Surrogate-model predictions for possibly hypothetical materials (not first-principles results)

KTaO3/NaSbO3 heterostructure, (001) orientation, at the in-plane lattice constant of PbTiO3 by an ML model of a dielectric-dependent hybrid + SOC (remark: this method failed a lab check) => valence band discontinuity ΔE_v (positive if higher in the first layer) 0.46 eV
amorphous La43Al37Ta20 oxide by ML-r²SCAN (remark: a learned potential made the glass) => E_form -3.38 eV per atom
amorphous 56Nb2O5–44Ta2O5 (mol%) by ML-r2SCAN with HSE06's shift (remark: a learned potential made the glass; this method failed a lab check) => predicted optical gap E_opt from Tauc extrapolation 4.25 eV
MnCrSe2 (P-1) by ML-r2SCAN+rVV10 (remark: without LO-TO splitting) => highest-frequency Γ mode without LO–TO splitting 248 cm^-1
TbZn(100) [Pm-3m] on top of YNiBi(110) [F-43m] by ML-r2SCAN+rVV10 with HSE06 band edges (remark: this method failed a lab check; 4f levels left out) => electron barrier height 0.19 eV
Zn5Ga4 (P-3m1) by ML-r2SCAN+rVV10 => E_form 0.09 eV per atom
amorphous Al79Co21 oxynitride with 21% N by ML-r2SCAN+rVV10 (remark: a learned potential made the glass) => tensile modulus 164 GPa
FeB (P-62m), (11-20) surface plane by ML-PBEsol => work function Φ 4.73 eV
Ga0.5625Al0.4375As/Ga0.625Al0.375As heterostructure, (001) orientation, at the in-plane lattice constant of GaAs by ML-HSE06 + SOC (remark: this method failed a lab check) => conduction band discontinuity ΔE_c (positive if higher in the second layer) -0.06 eV
Cs2BeGeS4 (I-4) by ML-r²SCAN => clamped-ion dielectric permittivity ε(∞) 4.10
Ba7Ca7Sb4Te4Se4 (P1) by ML-HSE06 => clamped-ion dielectric permittivity ε(∞) 6.44
Al3Ir (Pm-3n), Al migration by the vacancy mechanism, path: the easiest by ML-r2SCAN on a learned potential's paths => migration barrier 0.39 eV